# Machine-learning estimates for materials that may not exist (not simulated directly)

ML-r2SCAN and r2SCAN+rVV10 gives triclinic NaFO2·3H2O (P-1) a total (electronic + ionic) dielectric constant of 4.59.
ML-HSE06 gives hexagonal YTa3S6 (10-12) (P6_3/mcm) (from the bulk band edges) an ionization potential (IP) of 4.56 eV.
ML-r2SCAN predicts that RbUFe3Cu4S9 (R3m) has a bulk elastic modulus of 54 GPa.
ML-r2SCAN with HSE06 band edges gives substitutional C on the P site in tetragonal LiBeP (P4/nmm) (remark: further charges may be stable) a (-/0) level relative to the valence band maximum of 0.02 eV.